Estimates for ideal, clean interfaces

Calculations on NdMg2 (111) with a Cu3Au (110) overlayer with ML-r2SCAN+rVV10 yield a work of separation per unit area of 2.7 J m⁻². With ML-r2SCAN+rVV10, we obtain for ZrW2 (100) with a TbHg (100) overlayer a work of separation per unit area of 3.74 J m⁻². With ML-r2SCAN+rVV10, we obtain for CoF2 (100) with a rock-salt NbN (100) overlayer (remark: this method failed a lab check: work of separation) a work of separation per unit area of 1.38 J m⁻². With ML-r2SCAN+rVV10, we obtain for CuAl2 (110) with a BaMoO3 (110) overlayer a work of separation per unit area of 1.77 J m⁻².